Machine-learning estimates, not calculations

When Na_i-Bi_Si in Si is calculated with surrogate hybrid DFT (HSE06), the pair binding energy (Fermi level at the valence band maximum, > 0 is attractive) is -0.34 eV.

We ran ML-hybrid DFT (HSE06) on Co_i-P_Ge in Ge and found that its pair binding energy (neutral defects, > 0 is attractive) is -0.11 eV.